Estimates for ideal, clean interfaces

We ran ML-r2SCAN+rVV10 on P4/mmm MnIr(112) on Fm-3m K2Pt(110) (remark: this method failed a lab check: work of separation) and found that its work of separation is 2 J/m². We ran ML-r2SCAN+rVV10 on an orthorhombic Ni2Si(101)/tetragonal HfSiS(001) stack and found that its work of separation is 1.3 J/m². When a rhombohedral Ti2O3(01-12)/cubic AuZn(110) stack is calculated with ML-r2SCAN+rVV10, the work of separation is 1.4 J/m². When an orthorhombic LaInO3(110)/rhombohedral Ba3As2O8(0001) stack is calculated with ML-r2SCAN+rVV10, the work of separation is 1 J/m². When a tetragonal WB(001)/SiO2(110) [I-42d] stack is calculated with ML-r2SCAN+rVV10 (remark: this method failed a lab check: work of separation), the work of separation is 1.6 J/m². When I4/mcm Mo5Si3(110) on P4/mmm FeNi(100) is calculated with ML-r2SCAN+rVV10, the work of separation is 4.8 J/m². When a cubic LiZnN(110)/orthorhombic Si2N2O(110) stack is calculated with ML-r2SCAN+rVV10, the work of separation is 2.5 J/m². When a cubic TmMg(110)/tetragonal SrMoO4(001) stack is calculated with ML-r2SCAN+rVV10 (remark: this method failed a lab check: work of separation), the work of separation is 1.7 J/m².